According to ML-r²SCAN+rVV10, the interface between nickel(001) and calcium titanate (001) (remark: this method failed a lab check) has a work of separation of 1.6 J/m².
At the ML-r²SCAN+rVV10 level, the interface between tungsten(110) and rhenium diboride (11$\bar{2}$0) (remark: this method failed a lab check) shows a work of separation of 5.9 J/m².
At the ML-r²SCAN+rVV10 level, Fe(110) on Ca-ended CaZrO3(010) (orthorhombic perovskite structure) (remark: this method failed a lab check) shows a work of separation of 1.4 J/m².
According to ML-r²SCAN+rVV10, the interface between AgMg(110) and C-terminated Ti$_{3}$AlC(111) (remark: this method failed a lab check) has a work of separation of 2.6 J/m².
According to ML-r²SCAN+rVV10, the interface between thallium(0001) and potassium tantalate (110) (remark: this method failed a lab check) has a work of separation of 0.4 J/m².
At the ML-r²SCAN+rVV10 level, the interface between rhodium(111) and W-terminated ditungsten boride (001) (remark: this method failed a lab check) shows a work of separation of 6.2 J/m².
According to ML-r²SCAN+rVV10, the interface between strontium(001) and lithium metasilicate (100) (remark: this method failed a lab check) has a work of separation of 0.4 J/m².
According to ML-r²SCAN+rVV10, the interface between ruthenium aluminide (110) and tantalum hemicarbide (0001) (remark: this method failed a lab check) has a work of separation of 5.4 J/m².
At the ML-r²SCAN+rVV10 level, the interface between copper(001) and zinc aluminate (001) (remark: this method failed a lab check) shows a work of separation of 1.0 J/m².
At the ML-r²SCAN+rVV10 level, Cu(001) on Li2SiO3(100) (lithium metasilicate structure) (remark: this method failed a lab check) shows a work of separation of 0.5 J/m².
According to ML-r²SCAN+rVV10, the interface between cobalt(0001) and dinickel silicide (210) (remark: this method failed a lab check) has a work of separation of 4.1 J/m².
According to ML-r²SCAN+rVV10, the interface between sodium(110) and tantalum monoboride (101) (remark: this method failed a lab check) has a work of separation of 1.3 J/m².
According to ML-r²SCAN+rVV10, the interface between titanium aluminide (101) and B-terminated aluminum diboride (10$\bar{1}$4) (remark: this method failed a lab check) has a work of separation of 3.3 J/m².
At the ML-r²SCAN+rVV10 level, the interface between rhodium(001) and corundum-structured alumina(01$\bar{1}$2) (remark: this method failed a lab check) shows a work of separation of 1.7 J/m².
At the ML-r²SCAN+rVV10 level, Bi(0001) on AlF3(10−10) (rhombohedral trifluoride structure) (remark: this method failed a lab check) shows a work of separation of 0.2 J/m².
According to ML-r²SCAN+rVV10, the interface between cobalt aluminide (110) and rutile-structured silica(100) (remark: this method failed a lab check) has a work of separation of 0.3 J/m².
At the ML-r²SCAN+rVV10 level, the interface between rhenium(0001) and Ti-terminated Ti$_{2}$AlN(0001) (remark: this method failed a lab check) shows a work of separation of 5.7 J/m².
At the ML-r²SCAN+rVV10 level, the interface between gallium(010) and TaN-terminated ditantalum nitride ($\bar{1}$2$\bar{1}$1) (remark: this method failed a lab check) shows a work of separation of 2.8 J/m².
According to ML-r²SCAN+rVV10, CuPd(110) on Ta2C(01−11) (anti-CdI2 structure) (remark: this method failed a lab check) has a work of separation of 3.8 J/m².
At the ML-r²SCAN+rVV10 level, the interface between silver(111) and Ta-terminated ditantalum boride (001) (remark: this method failed a lab check) shows a work of separation of 3.2 J/m².
According to ML-r²SCAN+rVV10, the interface between gallium(010) and β-silicon nitride-structured silicon nitride (0001) (remark: this method failed a lab check) has a work of separation of 1.4 J/m².
At the ML-r²SCAN+rVV10 level, Re(0001) on V2O5(001) (shcherbinaite structure) (remark: this method failed a lab check) shows a work of separation of 1.6 J/m².
At the ML-r²SCAN+rVV10 level, the interface between aluminum(111) and lanthanum gallate (010) (remark: this method failed a lab check) shows a work of separation of 2.3 J/m².
According to ML-r²SCAN+rVV10, Rh(001) on TaN(11−20) (ε-TaN structure) (remark: this method failed a lab check) has a work of separation of 3.4 J/m².
According to ML-r²SCAN+rVV10, the interface between CuZn(110) and diamond-structured carbon(001) (remark: this method failed a lab check) has a work of separation of 2.9 J/m².
According to ML-r²SCAN+rVV10, Cu(111) on ZrO2(−111) (baddeleyite structure) (remark: this method failed a lab check) has a work of separation of 1.0 J/m².
At the ML-r²SCAN+rVV10 level, Na(110) on Li2O(110) (antifluorite structure) (remark: this method failed a lab check) shows a work of separation of 0.5 J/m².
At the ML-r²SCAN+rVV10 level, the interface between copper(111) and sodium oxide (110) (remark: this method failed a lab check) shows a work of separation of 1.1 J/m².
At the ML-r²SCAN+rVV10 level, the interface between cobalt(0001) and strontium fluoride (111) (remark: this method failed a lab check) shows a work of separation of 0.5 J/m².
According to ML-r²SCAN+rVV10, the interface between thallium(0001) and baddeleyite-structured hafnium oxide (001) (remark: this method failed a lab check) has a work of separation of 0.5 J/m².
According to ML-r²SCAN+rVV10, the interface between gold(111) and Ta-terminated Ta$_{2}$AlC(0001) (remark: this method failed a lab check) has a work of separation of 4.3 J/m².
According to ML-r²SCAN+rVV10, the interface between titanium aluminide (101) and tetragonal zirconia-structured hafnium oxide (101) (remark: this method failed a lab check) has a work of separation of 1.7 J/m².